Values estimated by a neural network:

ML-r²SCAN run on Ca₄PtTi₃O₁₂ (space group R3̄m) finished: bulk modulus = 189 GPa
ML-r2SCAN+rVV10 run on NiMo₆Bi₈ (space group P1) finished: bulk modulus = 53 GPa
ML-r2SCAN+U run on Ra4Ti2MnO10 (space group P1) finished: bulk modulus = 93 GPa
ML-r²SCAN run on Zr₅W₄O₂S₄ (space group I4mm) finished: bulk modulus = 158 GPa
ML-r2SCAN+rVV10 run on Ba₅Ta₂Te₈Se₆ (space group C2/m) finished: bulk modulus = 27.4 GPa
ML-r2SCAN+rVV10 run on Ir₂GaAs (space group Pmn2₁) finished: bulk modulus = 193 GPa
ML-r2SCAN+rVV10 run on HoRu₄B₄ (space group I4₁/acd) finished: bulk modulus = 266 GPa
ML-r²SCAN run on Al₁₀Fe₈IrPt (space group Pmm2) finished: bulk modulus = 138 GPa